According to ML-DFT (r2SCAN), CuFe$_9$VTiSe$_7$ (P$\bar{3}$) has a predicted bandgap energy of 0.00 eV.
At the ML-hybrid DFT (HSE06) level, SiNi5W6O26 (P4bm) shows a predicted bandgap energy of 1.40 eV.
According to ML-DFT (r2SCAN), Co$_2$In$_4$Sc$_6$Mg$_3$Y$_3$ (R3) has a ρ(300 K) of 107 μΩ-cm.
According to ML-RPBE, the (110) surface of TbPdSn (Pnma) has a RPBE-calculated carbon adsorption energy ΔE_C* of 2.77 eV.
At the ML-DFT (r2SCAN) level, a-SiO$_2$/(Sn,Ti)O$_x$/a-HfO$_2$ (Sn:Ti = 75:25 in the interlayer) (remark: a learned potential made the glass; this method failed a lab check; the HfO2 is largely crystalline) shows a V$_{th}$ shift of -0.071 V.
At the ML-DFT (r2SCAN) level, Sn$_4$Sc$_3$YGe$_6$As$_2$ (P4/mmm) shows a modulus of rigidity of 34.6 GPa.
According to ML-r²SCAN+U, MnFe3In3GaO12 (Cmcm) has a m$_e$* of 6.4 m_0.
At the ML-DFT (r2SCAN) level, Mn2SbTe (P-6m2) (remark: without LO-TO splitting) shows a highest phonon wavenumber at q = 0 (without LO–TO splitting) of 195 cm^-1.
According to ML-DFT (r2SCAN), ordered Hf$_{0.5}$Zr$_{0.5}$Si (Amm2) has a predicted bandgap energy of 0.00 eV.
At the ML-r²SCAN+rVV10 level, the (001) surface of SrTeO4 (P21/c) shows an ionisation energy of 5.90 eV.
At the ML-DFT (r2SCAN) level, TaBiO$_4$ (C2/c) (temperature: 300 K) shows an isotopically pure lattice thermal conductivity of 2.83 W/m-K.
According to ML-DFT (r2SCAN), amorphous Sn71Ge12Zn10In7 oxide (remark: a learned potential made the glass) has a static k value of 14.2.
At the ML-DFT (r2SCAN) level, a neutral missing sulfur atom in Pd$_3$Lu$_2$S$_6$ (Im$\bar{3}$m) (S-rich conditions) shows a formation enthalpy of 2.53 eV.
According to ML-hybrid DFT (HSE06), a (11$\bar{1}$) slab of C$_6$H$_{15}$N$_3$O$_7$ (C2/c) (from the bulk band edges) has an ionisation energy of 7.12 eV.
At the ML-DFT (r2SCAN) level, a (0001) slab of ZnNpSi (P6$_3$/mmc) shows a surface energy γ of 1.52 J m-2.
At the ML-r²SCAN+rVV10 level, amorphous Te$_{0.63}$Sb$_{0.33}$Ge$_{0.04}$ (remark: a learned potential made the glass) shows an elastic modulus of 20.7 GPa.
According to ML-r²SCAN with HSE06 band edges, a lanthanum substitutional on strontium in Ru$_3$CaSr$_5$H$_{18}$ (Imm2) (growth conditions most conducive to defect formation) (remark: further charges may be stable) has an E$_{form}$ (E$_F$ at midgap) of -0.46 eV.
At the ML-r²SCAN+rVV10 level, amorphous Te62Cu38 oxynitride with 30% N (remark: a learned potential made the glass) shows a per-atom formation energy of -0.77 eV per atom.
According to ML-hybrid DFT (HSE06), S on P's site in MgSiAsP (Cc) (remark: further charges may be stable) has a transition level ε(+/0) measured from the VBM of 1.66 eV.
At the ML-DFT (r2SCAN) level, BeTe(110) contacted by Ni$_2$P shows an interfacial energy σ of 1.14 J m-2.
According to ML-r²SCAN+rVV10, BeSeO$_4$ (C222$_1$) has a κ$_L$ (avg., isotopically pure, 300 K, r2SCAN-BTE) of 7.0 W/m-K.
At the ML-r²SCAN+rVV10 level, amorphous Ta$_{0.58}$Zr$_{0.21}$Hf$_{0.15}$Si$_{0.06}$O$_{2.29}$ (remark: a learned potential made the glass) shows a density of 7.17 g/cc.
At the ML-r²SCAN+rVV10 with HSE06 band edges level, B32 LiGa(110) on monoclinic Ga$_2$S$_3$(010) (remark: this method failed a lab check) shows an electron Schottky barrier of 1.03 eV.
At the ML-DFT (r2SCAN) level, BAs(001) contacted by YGa$_6$ shows an interfacial energy σ of 0.11 J m-2.